Machine-learning estimates, not calculations

With surrogate r2SCAN+rVV10, we obtain for Ba3P2O8(0001) (R-3m)/GeO2(10-10) (P3_121) a W_sep of 0.7 J/m2.
Calculations on I4/mcm W5Si3(101) on Pnma YScO3(110) with surrogate r2SCAN+rVV10 (remark: this method failed a lab check: work of separation) yield a W_sep of 2 J/m2.
With surrogate r2SCAN+rVV10, we obtain for Sr(001) on a Ti2N(111) substrate (remark: this method has passed no lab check, and failed one on pairs that react) a W_sep of 1.3 J/m2.
Calculations on BN(100) (F-43m)/IrF3(01-12) (R-3c) with surrogate r2SCAN+rVV10 yield a W_sep of 3.9 J/m2.
Calculations on Ti3Al(0001) (P6_3/mmc)/Pd3Te2(021) (Cmcm) with surrogate r2SCAN+rVV10 yield a W_sep of 3.5 J/m2.
With surrogate r2SCAN+rVV10, we obtain for AlInAs2(112) (P-4m2) [zincblende (110)]/As2Se3(010) (P2_1/c) a W_sep of 0.4 J/m2.
Calculations on C(100) (Fd-3m)/CaMoO4(101) (I4_1/a) with surrogate r2SCAN+rVV10 yield a W_sep of 0.6 J/m2.
With surrogate r2SCAN+rVV10, we obtain for Cmce CoGe2(110) on Pmmn Cu3Sn(100) a W_sep of 2.3 J/m2.